Machine-learning estimates, not calculations

crystal; system; functional; remark; result
A-La2O3; Fe_La-Na_La complex; ML-estimated HSE06; shallow levels aren't counted; transition level above valence band (+1/0) 0.9 eV
β-SiC; nearest-neighbor pair of a Sc_C substitution and nitrogen on the carbon site; surrogate HSE06; shallow levels aren't counted; transition level above valence band (+3/+2) 0.05 eV